A fitted model's guesses (not simulated directly):

When amorphous Sb20As24Si24Se32 is calculated with ML-r2SCAN+rVV10 (remark: a learned potential made the glass), the ΔE_form is -0.09 eV atom⁻¹.